compound & symmetry & case & method & remark & result \\
\hline
Li$_5$Ta$_4$Ga$_3$O$_{17}$ & P2/c & W substitutional on Ta ($\mathrm{W_{Ta}}$) & ML-HSE & further charges may be stable & (0/1−) CTL above the VBM 4.63 eV \\
La4Cu5Ni6WO20 & P21 & - & ML-HSE & - & electronic contribution to the dielectric constant 4.95 \\
AlAs/InP heterojunction (substrate: In$_{0.125}$Al$_{0.875}$As(001)) & - & - & ML-HSE06 + SOC & this method failed a lab check & valence band discontinuity ΔE$_v$ (positive if higher in the first layer) -0.18 eV \\
Cd$_2$ZnTe$_3$ & Cc & - & ML-r²SCAN+rVV10 & - & hole effective mass m$_p$* 0.57 mₑ \\